ML-r2SCAN+rVV10 gives AgYSe₂ [Pmn2₁] (at 300 K) a monoisotopic lattice thermal conductivity of 0.81 W/(m K).
ML-r2SCAN+U gives calcium zirconium trioxide (CaZrO₃) [R3c] (at 300 K) a monoisotopic lattice thermal conductivity of 8.4 W/(m K).
ML-DFT (r2SCAN) gives Ag₂Se₃SO₁₄ [P1̄] (temperature: 300) an isotopically pure average lattice thermal conductivity at 300 K (r2SCAN, BTE) of 0.78 W/(m K).
ML-DFT (r2SCAN) gives AlMgLiP₂ [P3m1] (temperature: 300) an isotopically pure average lattice thermal conductivity at 300 K (r2SCAN, BTE) of 6.6 W/(m K).
ML-r2SCAN+rVV10 predicts that SiS3 [P-421m] has an isotopically pure average lattice thermal conductivity at 300 K (r2SCAN, BTE) of 10.8 W/(m K).
ML-DFT (r2SCAN) predicts that ScAsTe [Pnma] has an isotopically pure average lattice thermal conductivity at 300 K (r2SCAN, BTE) of 4.5 W/(m K).
ML-DFT (r2SCAN) gives InGeF₇ [P2₁] (at 300 K) a monoisotopic lattice thermal conductivity of 2.15 W/(m K).
ML-DFT (r2SCAN) gives Np₂Cs₂Se₄KrF₄ [P2₁/m] (at 300 K) a monoisotopic lattice thermal conductivity of 0.83 W/(m K).
ML-r2SCAN+U+rVV10 predicts that TiAl₂Br₈ [C2/c] (at 300 K) has a monoisotopic lattice thermal conductivity of 0.67 W/(m K).
ML-r2SCAN+U predicts that NiBaF₅ [P2₁2₁2₁] (at 300 K) has a monoisotopic lattice thermal conductivity of 1.58 W/(m K).
ML-r2SCAN+U gives Tc₃SnCu₃CaO₁₂ [R3̄] (at 300 K) a monoisotopic lattice thermal conductivity of 4.5 W/(m K).
ML-r2SCAN+U predicts that Cu₂Ca₄O₇ [P2₁/c] (at 300 K) has a monoisotopic lattice thermal conductivity of 3.6 W/(m K).
ML-r2SCAN+rVV10 predicts that MgCdTe₂ [P4₂/nmc] (at 300 K) has a monoisotopic lattice thermal conductivity of 3.9 W/(m K).
ML-r2SCAN+rVV10 gives Ga₄In₆Te₂₅ [P4/m] (at 300 K) a monoisotopic lattice thermal conductivity of 1.20 W/(m K).
ML-DFT (r2SCAN) gives Mg₂CuLaS₄ [Cmcm] an isotopically pure average lattice thermal conductivity at 300 K (r2SCAN, BTE) of 2.13 W/(m K).
ML-r2SCAN+rVV10 predicts that Ba2GaBiSe15S2 [P1] (at 300 K) has a monoisotopic lattice thermal conductivity of 0.41 W/(m K).
ML-DFT (r2SCAN) gives MgAgRbCl₄ [Pnma] (temperature: 300) an isotopically pure average lattice thermal conductivity at 300 K (r2SCAN, BTE) of 0.38 W/(m K).
ML-DFT (r2SCAN) predicts that CuSbO₃F [P1̄] (at 300 K) has a monoisotopic lattice thermal conductivity of 8.3 W/(m K).
ML-DFT (r2SCAN) gives Sn₂ScHf₃CsS₁₀ [P1̄] (at 300 K) a monoisotopic lattice thermal conductivity of 1.14 W/(m K).
ML-DFT (r2SCAN) predicts that LaYS2F2 [Pmc21] has an isotopically pure average lattice thermal conductivity at 300 K (r2SCAN, BTE) of 2.70 W/(m K).
ML-DFT (r2SCAN) gives SrZn2TeO6 [C2/c] (at 300 K) a monoisotopic lattice thermal conductivity of 4.2 W/(m K).
ML-r2SCAN+rVV10 predicts that Ga₂CuAgS₂Se₂ [C2] has an isotopically pure average lattice thermal conductivity at 300 K (r2SCAN, BTE) of 1.34 W/(m K).
ML-DFT (r2SCAN) predicts that Ru4W2Se9 [Aea2] has an isotopically pure average lattice thermal conductivity at 300 K (r2SCAN, BTE) of 6.7 W/(m K).
ML-DFT (r2SCAN) predicts that Bi₄SrO₉ [Cmc2₁] (temperature: 300) has an isotopically pure average lattice thermal conductivity at 300 K (r2SCAN, BTE) of 1.41 W/(m K).
ML-DFT (r2SCAN) predicts that C₁₄H₁₆N₄O₃ [P1̄] (at 300 K) has a monoisotopic lattice thermal conductivity of 1.58 W/(m K).
ML-r2SCAN+rVV10 gives Te₂HCl [C2/m] an isotopically pure average lattice thermal conductivity at 300 K (r2SCAN, BTE) of 1.41 W/(m K).
ML-DFT (r2SCAN) predicts that CaCuGe2O6 [C2/c] (at 300 K) has a monoisotopic lattice thermal conductivity of 4.0 W/(m K).
ML-r2SCAN+rVV10 gives PoSe₃ [P2/m] an isotopically pure average lattice thermal conductivity at 300 K (r2SCAN, BTE) of 1.68 W/(m K).
ML-DFT (r2SCAN) gives NbCu₂TlS₄ [Ama2] (at 300 K) a monoisotopic lattice thermal conductivity of 0.50 W/(m K).
ML-DFT (r2SCAN) predicts that ZnMg₃O₄ [C2/m] has an isotopically pure average lattice thermal conductivity at 300 K (r2SCAN, BTE) of 15.7 W/(m K).
ML-r2SCAN+rVV10 gives GaCsRb₂As₂ [Ibam] an isotopically pure average lattice thermal conductivity at 300 K (r2SCAN, BTE) of 0.74 W/(m K).
ML-DFT (r2SCAN) gives InRh₂Ta₂Sb [Cm] (at 300 K) a monoisotopic lattice thermal conductivity of 13.7 W/(m K).